Machine-learned estimates follow: all values approximate what the named method would give, and none is a calculation or measurement. Some random noise has been added.

The table lists the estimated HSE06 neutral-state binding energy for a complex of Zn at an interstitial site and one Al atom in an interstitial position at nearest-neighbour separation in zinc-blende GaAs as 1.0 eV.
Within the estimated HSE06 approximation, the trapping energy (energy released when the neutral cluster binds one more neutral interstitial) for an interstitial Zr atom held at a vacant site bordered by four Be in substitutional positions in germanium takes the value about 2.4 eV.
The entry for an interstitial B atom at an interface site in the HfW2/Si(110) stack (remark: an idealized interface) records the estimated r2SCAN segregation energy (dopant energy at the best interface site minus that inside the semiconductor) as -3.6 eV.
Note that the estimated HSE06 pairwise binding energy for the Mn_Hf substitutional defect directly beside a single W interstitial in HfSiO4 (remark: all defects neutral) is about 9.9 eV.
The segregation energy (final minus initial energy as the dopant leaves the semiconductor interior for the best interface site) for one Zn atom in place of a host Ge atom at the interface that Ge(001) forms with amorphous Ho0.7Si0.3O1.41N0.16 (remark: an idealized interface; a learned potential made the glass), according to estimated r2SCAN, is 0.1 eV.
At the estimated r2SCAN level, the interfacial work of separation (both surfaces relaxed, impurity retained by the one that binds it more strongly) for the Pd(001)/HfO2(210) (polar orthorhombic hafnia structure) junction incorporating 11.4 O atoms per square nanometre (remark: not checked against measurements) is 0.4 J/m².
The estimated r2SCAN number for the best-site segregation energy of an interstitial F atom at the buried interface of BaSi6 (relaxed from COD 8103027)-covered Si(001) (remark: an idealized interface) is -2.51 eV.
For an interface between Al and Ge(001) containing interstitial W (remark: an idealized interface), the interfacial segregation energy (energy at the preferred interface site, taking the semiconductor interior as zero) at the estimated r2SCAN level of theory is about -4.5 eV.
In estimated r2SCAN, the dopant segregation energy associated with substitutional N at the interface of Si(001) with an overlayer of WGe2 (remark: an idealized interface) is -2.12 eV.
The estimated r2SCAN film-substrate work of separation (including relaxation, with the impurity remaining on the surface where it is more stable) for Ni(111) on spinel-type ZnAl2O4(001) with N at 0.80 monolayer coverage between them (remark: not checked against measurements) is 0.64 J/m².
In estimated r2SCAN, the film-substrate work of separation (including relaxation, with the impurity remaining on the surface where it is more stable) associated with a layer of Ba(110) on a substrate of MoC(10-10) (tungsten carbide structure) with Zr at 2.8 atoms per nm² sandwiched between them (remark: not checked against measurements) is 1.83 J/m2.
Property: neutral-pair binding energy (positive when the pair is more stable than its separate neutral parts); system: an extra Mn atom between lattice sites and substitutional Cd on the Sr site on neighbouring sites in SrTiO3 (I4/mcm); estimated HSE06 value: about 2.2 eV.
Evaluating the segregation energy (best interface site versus semiconductor bulk, negative values favour pile-up) for Bi at a site normally held by Ge at the Ti2Ga3/Ge(111) interface (remark: an idealized interface) with estimated r2SCAN gives -1.2 eV.
The value we adopt for the estimated r2SCAN+rVV10 interfacial work of separation of a film of Ru(0001) on Zr-ended ZrB2(0001) (aluminium diboride structure) with a sheet density of 6.4e14 F atoms per cm² at the interface (remark: this method has passed no lab check, and failed one on pairs that react) is 1.4 J/m2.
Method: estimated r2SCAN; property: segregation energy (best interface site versus semiconductor bulk, negative values favour pile-up); structure: the Sb/Ge(001) heterointerface hosting the vanadium interstitial (remark: an idealized interface); value: -1.6 eV.
Based on estimated HSE06, the defect-pair binding energy for a complex of the F_i defect and the Ca-on-Si substitution at nearest-neighbour separation in Si (remark: all defects neutral) is estimated at 2.3 eV.
The neutral-state binding energy that estimated HSE06 assigns to one N atom in an interstitial position directly beside Bi on the O sublattice in Sc2O3 (Ia-3) is 3.2 eV.
